Machine-learning estimates, not calculations

## 3C-SiC, I_C-V_Si pair
estimated HSE06 results
binding energy for I_C(+1) + v_Si(-1) → I_C–v_Si(0): 5.39 eV

## diamond cubic Si, complex of the vanadium interstitial and a substitutional Pd impurity
ML-estimated HSE06 results
pairing energy for Pd_Si (q = 0) + vanadiumᵢ (q = +2) ⇌ (Pd_Si-vanadiumᵢ) (q = +2) (isolated defects minus complex): 0.86 eV

## hafnon, HfSiO4, 1NN complex of Ag occupying one Si site with a single Sc atom replacing Si
ML-predicted HSE06 results
binding energy (positive if they attract) (Ag_Si(+1) + Sc_Si(0) → Ag_Si–Sc_Si(+1)): 0.46 eV

## h-BN (P63/mmc), interstitial Co immediately neighbouring a single B atom replacing N
surrogate HSE06 results
energy released by the reaction B_N(0) + Co_i(+1) → B_N–Co_i(+1): 2.44 eV

## InGaZnO4 (P2/m), nearest-neighbor pair of Ge substituting for Zn and Cd replacing a Zn atom, an ordered alloy
ML-HSE06 results
binding energy (positive if they attract) (Cd_Zn(0) + Ge_Zn(+2) → Cd_Zn–Ge_Zn(+2)): 0.08 eV

## β-Ga2O3, first-neighbour pair formed by Cd on the Ga sublattice and Al at a site normally held by Ga
ML-predicted HSE06 results
pair binding energy (Al_Ga(0) + Cd_Ga(-1) → Al_Ga–Cd_Ga(-1)): 0.05 eV

## monoclinic HfO2, Se on O's site next to interstitial F
estimated HSE06 results
stabilization energy of the pair in Se_O(+4) + F_i(-1) → Se_O–F_i(+3): 2.31 eV

## hexagonal La2O3, Ta occupying one La site in the first coordination shell of the Na_i defect
surrogate HSE06 results
charge-conserving binding energy for Ta_La(-2) + Na_i(+1) → Ta_La–Na_i(-1): 0.72 eV